* rhombohedral BaTaBe9Cu2Te14 in R3m: ML-r2SCAN cohesive energy 3.5 eV/atom